Sr2Ga4Ge3As (space group R3m) by ML-r²SCAN → −ε1/ε2 at 633 nm 0.00
CaCu2Zn6 (space group P4/mmm) by ML-r²SCAN → −ε1/ε2 at 633 nm 1.10
BeAlCu2 (space group Pmmn) by ML-r²SCAN → −ε1/ε2 at 633 nm 0.00
tantalum trioxide (TaO3) (space group P6322) by ML-r²SCAN → −ε1/ε2 at 633 nm 0.08
O2Au6Ga (space group Fm-3m) by ML-r²SCAN → −ε1/ε2 at 633 nm 0.14
LaAuSn5 (space group P4/mmm) by ML-r²SCAN → −ε1/ε2 at 633 nm 0.70
SrCuZn11 (space group C2/m) by ML-r²SCAN → −ε1/ε2 at 633 nm 0.61
Mo4NbAl4 (space group I4/m) by ML-r2SCAN+rVV10 → −ε1/ε2 at 633 nm 0.00